This document contains no calculations or measurements, only machine-learned estimates of what each named method would give. Some random noise has been added.

Note that the ML-predicted HSE06 hybrid DFT complex binding energy (positive if bound) for neutral defects for a defect pair of Na in an interstitial position and a Ru-for-Si substitution in zinc blende Si0.5Ge0.5 (atomically ordered alloy) is 1.4 eV.
We report the ML-predicted HSE06 hybrid DFT binding energy for neutral pair from neutral constituents (positive if bound) for B_Ge-Cr_i in zinc blende SiGe (an ordered alloy) as 1.2 eV.
With the ML-predicted HSE06 hybrid DFT functional, the association energy for neutral pair from neutral constituents (isolated defects minus complex) for Cr replacing Si complexed with Re replacing Si in zincblende SiGe (chemically ordered alloy) works out to 0.2 eV.
With the ML-predicted HSE06 hybrid DFT functional, the binding energy (positive if they attract) (between neutral defects) for Feᵢ–F_{Ge} in zinc blende SiGe (F4̄3m, ordered alloy) works out to 2.3 eV.
Applied to a defect pair of an interstitial copper atom and niobium on a lattice site in diamond-cubic Ge, ML-predicted HSE06 hybrid DFT gives the binding energy E_b (neutral pair from neutral constituents, isolated defects minus complex) as 2.4 eV.
The ML-predicted HSE06 hybrid DFT number for the E_bind for neutral pair from neutral constituents (positive = bound) of the Ta_i-As_Si associate in diamond cubic Si (Fd-3m, no. 227) is 0.41 eV.
ML-predicted HSE06 hybrid DFT binding energy (positive if they attract) (between neutral defects) for a defect pair of the chromium interstitial and silicon-site beryllium in zinc-blende SiGe (ordered alloy structure): 2.2 eV.
[ML-predicted HSE06 hybrid DFT] The pair binding energy for neutral pair from neutral constituents (energy released on pairing) for Te on Si's site next to interstitial H in diamond cubic Si (Fd-3m) is 0.7 eV.
For the complex formed when the vanadium interstitial joins a vacant site bordered by three Zn in substitutional positions in Si-I, the neutral-interstitial binding energy expected from ML-predicted HSE06 hybrid DFT is 2.0 eV.
Our ML-predicted HSE06 hybrid DFT estimate of the E_bind for neutral pair from neutral constituents (energy released on pairing) for a Zn–Mg defect pair (Zn_Ge–Mg_Si) in zinc-blende SiGe (F4̄3m, cubic, ordered alloy) is about 1.4 eV.
